Approximate values from a learned model

With ML-DFT-r2SCAN, we obtain for Si22.4Y8.9La4.3O64.5 glass (remark: a learned potential made the glass) a formation energy of -3.24 eV atom⁻¹.

With ML-DFT-r2SCAN, we obtain for Si27.6Al4.8Ti1.7O65.9 glass (remark: a learned potential made the glass) a formation energy of -2.94 eV atom⁻¹.

With ML-r²SCAN+D3, we obtain for gallium-germanium-silicon-arsenic glass (4 at.% Ga, 7 at.% Ge, 82 at.% Si and 7 at.% As) (remark: a learned potential made the glass) a formation energy of -0.45 eV atom⁻¹.

With ML-DFT-r2SCAN, we obtain for La19Si10.2Y8.7O62 glass (remark: a learned potential made the glass) a formation energy of -3.47 eV atom⁻¹.

Calculations on Si24.4Ti4.2La3.5Mg2.8O65.2 glass with ML-DFT-r2SCAN (remark: a learned potential made the glass) yield a formation energy of -3.02 eV atom⁻¹.

Calculations on amorphous Sr56Sb44 oxynitride with 7% N with ML-DFT-r2SCAN (remark: a learned potential made the glass) yield a formation energy of -2.35 eV atom⁻¹.

With ML-DFT-r2SCAN, we obtain for Si25.5Al6.3Y3.1O65.1 glass (remark: a learned potential made the glass) a formation energy of -3.02 eV atom⁻¹.

Calculations on Ta21.7Ti7.9La3.3O51.7N15.4 glass with ML-DFT-r2SCAN (remark: a learned potential made the glass) yield a formation energy of -2.42 eV atom⁻¹.

With ML-DFT-r2SCAN, we obtain for Si24.8Sr12.8O62.4 glass (remark: a learned potential made the glass) a formation energy of -3.07 eV atom⁻¹.

With ML-DFT-r2SCAN, we obtain for Si0.54Y0.4Al0.06O1.24N0.35 glass (remark: a learned potential made the glass) a formation energy of -2.85 eV atom⁻¹.

With ML-DFT-r2SCAN, we obtain for Sr16Si14.4Ta8.6O50.7N10.4 glass (remark: a learned potential made the glass) a formation energy of -2.79 eV atom⁻¹.

Calculations on Si27Al4.2Sc3.5O65.4 glass with ML-DFT-r2SCAN (remark: a learned potential made the glass) yield a formation energy of -2.99 eV atom⁻¹.